Machine-learning estimates, not calculations

With ML-predicted r²SCAN+rVV10, we obtain for RbHoS2(10-14) on top of InAs(110) a W_sep of 0.47 J/m2. With ML-predicted r²SCAN+rVV10, we obtain for C2 Ni5Ge3(100) on P4/mcc TaTe4(100) a W_sep of 1.69 J/m2. With ML-predicted r²SCAN+rVV10, we obtain for TaAs2(10-1) on top of Cr3Si(100) a W_sep of 2.62 J/m2. With ML-predicted r²SCAN+rVV10, we obtain for Ta(100) on top of CoSn2(110) a W_sep of 3.77 J/m2. Calculations on Cs(110) on top of Nb2Se3(10-1) with ML-predicted r²SCAN+rVV10 yield a W_sep of 0.87 J/m2. Calculations on Os(0001) on top of CaMoO4(112) with ML-predicted r²SCAN+rVV10 (remark: this method failed a lab check: a work of adhesion's change between two substrates) yield a W_sep of 0.96 J/m2. Calculations on TiSi2(010) [Cmcm] on top of Sr3GeO(010) with ML-predicted r²SCAN+rVV10 (remark: this method failed a lab check: work of separation) yield a W_sep of 1.53 J/m2. Calculations on PaAs(100) on top of AuSn(10-11) with ML-predicted r²SCAN+rVV10 yield a W_sep of 1.62 J/m2. Calculations on Pmmn Cu3Al(001) on P4/nmm ZrSiSe(001) with ML-predicted r²SCAN+rVV10 yield a W_sep of 0.85 J/m2. Calculations on R-3 Mo3Te4(01-12) on P-31m Ta2N(10-10) with ML-predicted r²SCAN+rVV10 yield a W_sep of 1.69 J/m2. Calculations on SrNbO3(010) on top of AgCl(100) with ML-predicted r²SCAN+rVV10 (remark: this method failed a lab check: work of separation) yield a W_sep of 1.2 J/m2. With ML-predicted r²SCAN+rVV10, we obtain for LaMg(100) on top of SrNb2O6(011) (remark: this method failed a lab check: work of separation) a W_sep of 1.42 J/m2. Calculations on ZrB2(10-11) on top of Pd3S(110) with ML-predicted r²SCAN+rVV10 yield a W_sep of 3.59 J/m2. With ML-predicted r²SCAN+rVV10, we obtain for Tc(10-10) on top of tetragonal BaTiO3(110) (remark: this method failed a lab check: work of separation) a W_sep of 1.63 J/m2. With ML-predicted r²SCAN+rVV10, we obtain for Sc(0001) on top of polar orthorhombic hafnia-type ZrO2(100) (remark: this method failed a lab check: a work of adhesion's change between two substrates) a W_sep of 2.65 J/m2. Calculations on CrSi2(10-10) on top of HgCdTe2(001) [zincblende (100)] with ML-predicted r²SCAN+rVV10 yield a W_sep of 1.38 J/m2. With ML-predicted r²SCAN+rVV10, we obtain for Fm-3m Yb(111) on R-3m YOF(0001) (remark: this method failed a lab check: work of separation) a W_sep of 0.85 J/m2. Calculations on Pm-3m NbIr3(111) on Fm-3m Co2FeAl(110) with ML-predicted r²SCAN+rVV10 yield a W_sep of 4.73 J/m2. Calculations on Na(110) on top of Sn(101) with ML-predicted r²SCAN+rVV10 yield a W_sep of 1 J/m2. Calculations on Ir(100) on top of HfMo2(111) with ML-predicted r²SCAN+rVV10 yield a W_sep of 6.74 J/m2. With ML-predicted r²SCAN+rVV10, we obtain for Sc2Se3(001) on top of ZnTe(110) a W_sep of 0.31 J/m2. Calculations on Cu3Al(001) on top of MnPd(001) with ML-predicted r²SCAN+rVV10 yield a W_sep of 3.25 J/m2. With ML-predicted r²SCAN+rVV10, we obtain for Ni(111) on top of KI(110) (remark: this method failed a lab check: work of separation) a W_sep of 0.54 J/m2. With ML-predicted r²SCAN+rVV10, we obtain for P63/mmc LiNbO2(0001) on Fddd Ag2SeO4(001) a W_sep of 1.07 J/m2. Calculations on LuPd(110) on top of ZrIr3(111) with ML-predicted r²SCAN+rVV10 yield a W_sep of 3.93 J/m2. Calculations on PaIr3(110) on top of CuInSe2(103) with ML-predicted r²SCAN+rVV10 (remark: this method failed a lab check: work of separation) yield a W_sep of 2.69 J/m2. With ML-predicted r²SCAN+rVV10, we obtain for Te2O5(10-1) on top of Ba2ZnN2(101) a W_sep of 0.83 J/m2. With ML-predicted r²SCAN+rVV10, we obtain for Pm-3m ScAl3(100) on P63/mmc Cd(10-10) a W_sep of 1.61 J/m2. Calculations on Nb2Se(100) on top of hexagonal GaN(10-10) with ML-predicted r²SCAN+rVV10 (remark: this method failed a lab check: work of separation) yield a W_sep of 1.57 J/m2. With ML-predicted r²SCAN+rVV10, we obtain for Zr3Al3C5(0001) on top of YPt3(100) a W_sep of 4.37 J/m2. With ML-predicted r²SCAN+rVV10, we obtain for BaPd(010) on top of Pt5Se4(001) a W_sep of 1.49 J/m2. With ML-predicted r²SCAN+rVV10, we obtain for Ca2SnO4(010) on top of Ag2SO4(001) a W_sep of 1.07 J/m2.